Rough figures, taken from calculations and perturbed at random

Crystal; Space group; Case; Functional; Remark; Result
alpha-Al2O3; R-3c; single Mg atom replacing Al as a nearest neighbour of Ca on the Al sublattice; approximate HSE06; "the host may rearrange around Ca_Al–Mg_Al(+2); the host may rearrange around Ca_Al–Mg_Al(+1)"; E(+2/+1) − E_VBM 0.02 eV
monoclinic HfO2; P21/c; single O vacancy in the first coordination shell of a vacancy left by a missing O atom; approximate HSE06; -; -1/-2 level below the conduction band minimum 0.47 eV
wurtzite AlN; -; Be_Al-Li_Al complex; approximate HSE06; -; +1/0 charge-state transition energy above the VBM 0.1 eV
β-Ga2O3; C2/m; Ge on Ga's site next to N on O's site; approximate HSE06; -; binding energy evaluated at the conduction band's bottom 0.67 eV
hafnon, HfSiO4; -; Si_Hf-V_O pair; approximate HSE06; -; 0/-1 level, VBM-referenced 5.21 eV
SiC; -; S_Si with a neighbouring V_Si [-2], 4H; approximate r2SCAN; -; energy barrier for diffusion (excluding formation) (within the (0 0 1) plane) 4.44 eV
YOF; R-3m; interstitial Ag in charge state +1, rhombohedral; approximate HSE06; -; kinetic barrier to long-range diffusion (in all three dimensions) 2.43 eV
wurtzite GaN; -; B on Ga's site next to S on N's site; approximate HSE06; -; binding energy (positive if they attract) (B_Ga(0) + S_N(+1) → B_Ga–S_N(+1)) -0.04 eV
rhombohedral LaAlO3; R-3c; magnesium atom occupying an aluminum site next to interstitial hydrogen; approximate HSE06; -; neutral complex dissociation energy 5 eV